# Machine-learning estimates for possibly hypothetical materials (not first-principles results)

Compound, Theory, Remark, n-type barrier height [eV]
YZn on 4H-SiC(0001), ML-r²SCAN with HSE06 band edges, this method failed a lab check, 1.24
NbGa3/ZnO(000-1) stack, ML-r²SCAN with HSE06 band edges, this method failed a lab check, -0.33
CuS on 4H-SiC(0001), ML-r²SCAN with HSE06 band edges, this method failed a lab check, 0.98
Pd2B/GaN(0001) stack, ML-r²SCAN with HSE06 band edges, this method failed a lab check, 1.27
YB12/Ge(110) stack, ML-r²SCAN with HSE06 band edges, this method failed a lab check, 0.47
Zr2Si on InAlAs2(110), ML-r²SCAN with HSE06 band edges, this method failed a lab check, 0.43
YSn3 on AlGaSb2(110), ML-r²SCAN with HSE06 band edges, this method failed a lab check, 0.40
Fe2B on 4H-SiC(000-1), ML-r²SCAN with HSE06 band edges, this method failed a lab check, 1.23
LaCu2/CdSe(0001) stack, ML-r²SCAN with HSE06 band edges, this method failed a lab check, -0.56
YPt3/diamond(001) stack, ML-r²SCAN with HSE06 band edges, this method failed a lab check, 4.40
LaTe on GaN(000-1), ML-r²SCAN with HSE06 band edges, this method failed a lab check, 1.34
W5Si3/InGaP2(001) stack, ML-r²SCAN with HSE06 band edges, this method failed a lab check, 0.83